Machine-learning estimates:

When the (010) surface of Mn6O11 [P-1] (from the bulk band edges) is calculated with ML-r2SCAN+U, the E_vac − E_VBM is 6.45 eV.
We ran ML-r2SCAN on the (001) surface of AuIrS2 [C2/c] (from the bulk band edges) and found that its E_vac − E_VBM is 5.62 eV.